A fitted model's guesses for possibly hypothetical materials (not calculations):

## Ca$_8$La$_7$V$_6$Sb$_6$Se$_9$ [P4/mmm, No. 123]
ML-DFT (PBEsol) results
formation energy per atom: -1.28 eV atom⁻¹